# Values estimated by a neural network for possibly hypothetical materials

| Formula | Symmetry | Functional | Estimated bandgap [eV] |
|---|---|---|---|
| Mn$_{2}$Tl$_{3}$Br$_{2}$Cl$_{5}$ | Pm, #6 | ML-HSE06 | 4.08 |
| In$_{4}$KCs$_{3}$I$_{16}$ | R$\bar{3}$, #148 | ML-HSE06 | 3.12 |
| CoWP$_{2}$O$_{8}$ | P2$_{1}$/m, #11 | ML-HSE06 | 1.83 |
| NaNiCl₃ | P6₃/mmc | ML-HSE06 | 4.36 |